In3 N2 Sr9 (P-3m1)
functional: ML-r2SCAN
average linear thermal expansion coefficient at 300 K: 16.1 ×10⁻⁶ K⁻¹

amorphous Si80Ni13Sn7 oxynitride with 78% N
functional: ML-r²SCAN+rVV10
remark: a learned potential made the glass
material density: 3.47 g/cm3

interface of AlAs1−xPx (x = 0.3125) with Hg0.1875Zn0.4375Mg0.375Se, (001) orientation, at the in-plane lattice constant of InP
functional: ML-HSE06 + SOC
remark: this method failed a lab check
conduction band offset of Hg0.1875Zn0.4375Mg0.375Se with respect to AlAs0.6875P0.3125: -0.24 eV

ErAu on CdS(10-10)
functional: ML-r²SCAN with HSE06 band edges
remark: this method failed a lab check; 4f levels left out
electron barrier height: -0.15 eV

a-Al0.53Si0.31Sr0.16O1.57
functional: ML-r2SCAN
remark: a learned potential made the glass
estimated gap with tail states: 4.30 eV

Nb1 O5 V1 (P3m1)
functional: ML-r2SCAN
K0: 72 GPa

B15 In1 Ni8 O32 (P1)
functional: ML-r²SCAN+U
mh*: 12.5 mₑ

KCuNi2RuF12 (P1)
functional: ML-r²SCAN+U
mh*: 17.2 mₑ

Ga10H12Br4N2Pb (C2/m)
functional: ML-r²SCAN+rVV10
mh*: 1.84 mₑ

Nb3IrS8 bilayer
functional: ML-r²SCAN+rVV10
remark: this method failed a lab check
interlayer separation energy: 0.354 J m-2

RaCu2O3 (Cmmm)
functional: ML-r2SCAN
average linear thermal expansion coefficient at 300 K: 11.6 ×10⁻⁶ K⁻¹

Cs1 Te5 (Cmcm)
functional: ML-r²SCAN+D4
shear modulus G: 7.3 GPa

Al(001)/Mo2C(111) stack
functional: ML-r²SCAN+rVV10
remark: this method failed a lab check
work of separation (WoS): 3.31 J m-2

CaO(100) [Fm-3m]/TiSi(001) [Pnma] interface
functional: ML-r²SCAN+rVV10
remark: this method failed a lab check
work of interfacial separation: 1.14 J m-2

La6 Mg3 Ni2 Rh1 (P4/mmm)
functional: ML-r2SCAN
E_form: -0.24 eV atom⁻¹

a-Si0.67Y0.22Al0.11O1.84
functional: ML-r2SCAN
remark: a learned potential made the glass
estimated gap with tail states: 4.74 eV

ZrSi2SnRh (Cm)
functional: ML-r2SCAN
resistivity ρ at 300 K: 31.9 micro-ohm cm

Mn1 Se1 Te1 (P-3m1)
functional: ML-r²SCAN+rVV10
E_form: -0.52 eV atom⁻¹

Eu1 K4 P2 S8 (Pna21), (210) slab
functional: ML-r²SCAN+rVV10
γ_surf: 0.35 J m-2

Co2 O5 P1 (I41/amd), (001) slab
functional: ML-r2SCAN
γ_surf: 0.93 J m-2

Al2 Dy1 Zn2 (I4/mmm)
functional: ML-r2SCAN
resistivity ρ at 300 K: 11.3 micro-ohm cm

Bi2 Nd2 O11 Sc2 Zn2 (P212121)
functional: ML-r2SCAN
optical dielectric constant: 4.98

TaAl3 on SiGe(100)
functional: ML-r2SCAN
specific interface energy γi: 1.22 J m-2

Hf (I41/amd), dilute V dopant
functional: ML-r2SCAN
E_sol relative to the pure solute element: 0.57 eV

Cs1 F1 O2 S1 (Pnma)
functional: ML-r2SCAN
remark: without LO-TO splitting
maximum zone-center phonon frequency (no LO-TO splitting): 1218 cm-1

Bi5 Nb3 O15 (Pnc2), (010) slab, from the bulk band edges
functional: ML-r²SCAN+rVV10
ionization energy: 6.62 eV

CsAgSnF6 (P312), Ag and Cs on each other's sites, charge: 0
functional: ML-r2SCAN
E_f (close antisite pair): 1.06 eV

Pm-3m YZn(110) on P63/mcm Y5Si3(10-10), fit 2
functional: ML-r²SCAN+rVV10
remark: this method failed a lab check
work of interfacial separation: 2.33 J m-2

Ge2 O7 Si2 (C2), (001) slab
functional: ML-r2SCAN
γ_surf: 0.78 J m-2

ZnGaO(BO3) (Pnma)
functional: ML-G0W0 with spin-orbit coupling
estimated E_gap: 5.62 eV

Pm-3m PrB6(111) on P-3m1 BaMg2Bi2(10-11)
functional: ML-r²SCAN+rVV10
remark: this method failed a lab check
work of interfacial separation: 0.71 J m-2

ZrCr2 on AlGaAs2(001)
functional: ML-r2SCAN
specific interface energy γi: 0.01 J m-2